A machine-learned model estimated all of the following values to approximate the stated functional; they are not calculations or measurements. Some random noise has been added.

Estimated pair dissociation energy (energy needed to split the neutral pair into isolated neutral defects) for the nearest-neighbour configuration of Be occupying one Al site and C at a site normally held by Al in Al2O3 (R-3c) (ML-predicted HSE06): 6.07 eV.
Based on ML-predicted HSE06, the pair dissociation energy (energy needed to split the neutral pair into isolated neutral defects) for the centre in CdTe resulting from the capture of the B_i defect by a single Cd vacancy is estimated at 3.2 eV.
Result for Na at a site normally held by Ge immediately neighbouring substitutional Pd on the Si site in SiGe, ordered as zinc blende (the real alloy is random), ML-predicted HSE06 level, binding energy (drop in energy from two distant neutral defects to one neutral pair): 2.16 eV.
Property: relaxed work of adhesion; system: the Pt(001)/delafossite-type PtCoO2(01-12) interface after the addition of 2.9e14 Cl atoms per square centimetre (remark: this method has passed no lab check, and failed one on pairs that react); ML-predicted r2SCAN+rVV10 value: about 1.01 J/m2.
For reference, the ML-predicted r2SCAN segregation energy per dopant atom for the Zn-on-Si substitution at the interface of Si(001) with an overlayer of amorphous TiO2 (remark: an idealized interface; a learned potential made the glass) is -0.50 eV.
For a system consisting of a single Ni interstitial sitting between the amorphous Y2Zr2O7 film and the Si3Ge(001) surface (remark: an idealized interface; a learned potential made the glass), the ML-predicted r2SCAN best-site segregation energy is -0.21 eV.
In the case of baddeleyite-type ZrO2(-111) coated with Ru(0001), with Zr at an areal density of 2.3 nm^-2 at the boundary (remark: this method failed a lab check: a work of adhesion's change between two substrates), the work of separation (relaxed separated slabs minus the joined interface, per unit area, with the impurity on its preferred side) from ML-predicted r2SCAN+rVV10 is 1.9 J/m2.
The ML-predicted HSE06 data give the binding energy (separated minus paired, all defects neutral) for a single vanadium interstitial and one Ru atom in an interstitial position on neighbouring sites in zinc-blende GaP as 1.0 eV.
For a single Co interstitial with In at a site normally held by Ge as its nearest neighbour in SiGe (F-43m), we find the ML-predicted HSE06 pair binding energy (energy of the isolated neutral defects minus that of the neutral pair) to be 1.48 eV.
For a system consisting of Y substituting for Zn with La on the Zn sublattice as its nearest neighbour in wurtzite ZnO, the ML-predicted HSE06 binding energy (neutral pair relative to its separate neutral parts, positive if bound) is 0.3 eV.
Turning to the W(110)/HfO2(110) (polar orthorhombic hafnia structure) stack with N impurities at 7.5e14 cm⁻² between the layers (remark: not checked against measurements), the ML-predicted r2SCAN relaxed adhesion energy (work per area to split the interface, minimized over which surface keeps the impurity) amounts to 1.3 J/m².
For a system consisting of an interstitial Ta atom paired with the S_i defect at nearest-neighbour distance in silicon, the ML-predicted HSE06 complex binding energy (sum of the two neutral formation energies minus that of the neutral pair) is 0.67 eV.
For an interstitial Au atom in the interfacial region of HfRh/Si(001) (remark: an idealized interface), the interface segregation energy (referenced to the dopant inside the semiconductor, negative if the best interface site attracts it) expected from ML-predicted r2SCAN is -2.5 eV.
In ML-predicted r2SCAN, the best-site segregation energy (interface minus semiconductor interior) associated with Ag at an interstitial site at the junction of Hf5Ga3 and Si(001) (remark: an idealized interface) is -2.9 eV.
Based on ML-predicted r2SCAN, the segregation energy (negative when the best interface site is more stable than a site inside the semiconductor) for the YGa2/Si(001) interface with S at an interstitial site (remark: an idealized interface) is estimated at -4.02 eV.
Modelling the product of an extra Li atom between lattice sites falling into a vacancy left by a missing Se atom in zinc-blende ZnSe with ML-predicted HSE06, one finds that the pair stabilization energy (energy saved by combining two neutral defects into a neutral complex) is 1.1 eV.
For Pd(111) in contact with MoO2(-101) (tugarinovite structure) across an interface containing 7.4e14 atoms/cm² of N (remark: not checked against measurements), the ML-predicted r2SCAN relaxed work of separation is about 0.48 J/m².
